All results below come from a machine-learned surrogate that estimates what the named method would give; none is a calculation or measurement. Some random noise has been added.

Result for Be on Ga's site next to interstitial Cl in zinc-blende GaAs (F-43m), estimated HSE06 hybrid DFT level, association energy for neutral defects (energy cost of separating the pair): about 1.2 eV.
We consider a pair made of Na replacing Si and vanadium replacing Si in β-Si3N4, for which the estimated HSE06 hybrid DFT binding energy of the complex for neutral defects (> 0 is attractive) is 5.26 eV.
For Mg on La's site next to interstitial Zn in hexagonal La2O3 (P-3m1), the E_bind (positive if bound) for neutral pair from neutral constituents at the estimated HSE06 hybrid DFT level of theory is 4.92 eV.
For the binding energy (positive if they attract) (between neutral defects) of the (Ta_i + W_i) complex in zinc-blende boron nitride, estimated HSE06 hybrid DFT yields 4.2 eV.
System: interstitial C next to interstitial Sc in zinc-blende GaP (F-43m); functional: estimated HSE06 hybrid DFT; binding energy (positive if they attract) (between neutral defects): 2.53 eV.
For Cr_{i}–Bi_{O} in monoclinic Ga2O3, we find the estimated HSE06 hybrid DFT association energy for neutral defects (energy released on pairing) to be 1.21 eV.
Applied to the C(O)-Se(O) associate in bromellite (beryllium monoxide), estimated HSE06 hybrid DFT gives the pair binding energy (neutral pair from neutral constituents, energy released on pairing) as about 2.42 eV.
For the Ni(Mg)–Hf(Mg) center in magnesium oxide, estimated HSE06 hybrid DFT gives the binding energy (positive if they attract) (between neutral defects) as 2.6 eV.
For hafnium in an interstitial position neighboring vanadium in an interstitial position in alpha-aluminium oxide, estimated HSE06 hybrid DFT gives the E$_b$ for neutral defects (isolated defects minus complex) as 0.9 eV.
With the estimated HSE06 hybrid DFT functional, the binding energy (positive if they attract) (between neutral defects) for a bismuth–platinum defect pair (Bi_In–Ptᵢ) in bixbyite In₂O₃ (Ia3̄) works out to about 1.37 eV.
Within the estimated HSE06 hybrid DFT approximation, the binding energy (positive if they attract) (between neutral defects) for manganese on the silicon site paired with platinum on the silicon site in β-trisilicon tetranitride (P63/m, no. 176) takes the value 1.60 eV.
The estimated HSE06 hybrid DFT value of the pair dissociation energy (energy needed to split the neutral pair into isolated neutral defects) for the Bi_Se substitutional defect with aluminum occupying one W site as its nearest neighbour in monolayer WSe2 is about 1.20 eV.
The binding energy of the complex (positive = bound) for neutral pair from neutral constituents for Sb on Al's site next to interstitial Na in zinc-blende AlAs (F-43m), according to estimated HSE06 hybrid DFT, is 0.4 eV.
Applied to a pair made of titanium replacing aluminum and tellurium replacing nitrogen in AlN, estimated HSE06 hybrid DFT gives the binding energy (positive if they attract) (between neutral defects) as about 0.83 eV.
Estimated HSE06 hybrid DFT | Pd on Zr's site next to Zn on Zr's site in monoclinic ZrO2 (P21/c) | binding energy (positive if they attract) (between neutral defects) | 0.9 eV
Property: pair binding energy for neutral pair from neutral constituents (positive if bound); system: Pd_{i}-As_{O} in hexagonal La2O3; estimated HSE06 hybrid DFT value: 3.4 eV.
In this work, the complex binding energy (sum of the two neutral formation energies minus that of the neutral pair) for nitrogen at a site normally held by Mo with magnesium on the Te sublattice as its nearest neighbour in monolayer MoTe2 at the estimated HSE06 hybrid DFT level is about 2.4 eV.
